Machine-learned estimates follow: all values approximate what the named method would give, and none is a calculation or measurement. Some random noise has been added.

Based on ML-HSE06, the defect-defect binding energy for the Hf_i defect immediately neighbouring a single Sr atom replacing Ge in Ge (remark: all defects neutral) is estimated at about 2.46 eV.
The ML-r2SCAN+rVV10 work of adhesion (energy per area to part the interface into relaxed surfaces, leaving the impurity where the energy is lower) for the W(110)/TiC(001) (rock salt structure) interface with 0.92 ML of O (remark: this method has passed no lab check, and failed one on pairs that react) is 0.5 J/m2.
As for the W-on-Si substitution in the first coordination shell of one Ba atom in place of a host Si atom in SiGe, the binding energy (cost of moving the two defects far apart, all species neutral) with ML-HSE06 comes out at 0.62 eV.
Result for the CoSi2/Ge(111) interface with substitutional Sn (remark: an idealized interface), ML-r2SCAN level, interface segregation energy (lowest-energy interface site minus semiconductor bulk site): 0.0 eV.
Within ML-HSE06, the neutral-pair binding energy for a single Nb interstitial in the first coordination shell of H on the O sublattice in quartz-type GeO2 comes to 1.77 eV.
The interstitial binding energy (relative to the existing neutral cluster and a distant neutral interstitial, positive if bound) that ML-HSE06 assigns to the Fe_i defect trapped by a single Be3V defect in Si is 2.3 eV.
The table lists the ML-r2SCAN energy of segregation (dopant at the optimal interface site minus dopant in the semiconductor) for Be substituting for Si at the interface of SiGe(001) with an overlayer of ReSi (remark: an idealized interface) as -1.0 eV.
Result for the first-neighbour pair formed by Ta on a host lattice site and the W_i defect in silicon, ML-HSE06 level, pair dissociation energy (energy needed to split the neutral pair into isolated neutral defects): 1.5 eV.
The predicted neutral-pair binding energy (positive when the pair is more stable than its separate neutral parts) for the first-neighbour pair formed by one Pd atom in an interstitial position and Sc substituting for Si in SiGe (F-43m), using ML-HSE06, is 1.67 eV.
Property: neutral binding energy (referenced to the two isolated neutral defects, positive if pairing is favoured); system: the nearest-neighbour configuration of one Mn atom in an interstitial position and Ge on the Hf sublattice in Hf0.5Zr0.5O2 in hafnia's polar orthorhombic form, with Hf and Zr in alternate (001) planes; ML-HSE06 value: about 1.9 eV.
Using ML-HSE06, we find that the pairwise binding energy for one Cl atom in place of a host O atom directly beside Pd substituting for Sc in Sc2O3 (Ia-3) (remark: all defects neutral) is 2.0 eV.
For the vacancy-dopant cluster As2Ga2V in Si (remark: all defects neutral), the ML-HSE06 cumulative binding energy is 6.09 eV.
